{"formula": "Rb2MoIBr5", "sg": "I4mm", "xc": "ML-HSE06", "optical permittivity ε_opt": 3.94}
{"formula": "CaV2O6", "sg": "C2/m, #12", "case": "Ca_V center", "xc": "ML-HSE06", "remark": "further charges may be stable", "transition level ε(0/+) measured from the VBM [eV]": 1.70}